# A fitted model's guesses for real and hypothetical materials (not simulated directly)

When P212121 BeO2H2(001) on C2/c BiVO4(010) is calculated with ML-r2SCAN+rVV10 with HSE06 band edges, the valence-band offset (BeO2H2 minus BiVO4) is -1.27 eV.
When Pnma GeSe(001) on P4/nmm AgLaOS(001) is calculated with ML-r2SCAN+rVV10 with HSE06 band edges, the valence-band offset (GeSe minus AgLaOS) is 0.14 eV.
We ran ML-r2SCAN+rVV10 with HSE06 band edges on trigonal BaMg2Bi2(10-11) covered by tetragonal AlInP2(112) [zincblende (110)] and found that its valence-band offset (AlInP2 minus BaMg2Bi2) is -1.33 eV.
We ran ML-r2SCAN+rVV10 with HSE06 band edges on cubic carbon(100) covered by tetragonal PZT 50/50 (100) [perovskite (110)], coincidence cell 4 and found that its valence-band offset (Pb2ZrTiO6 minus C) is -1.30 eV.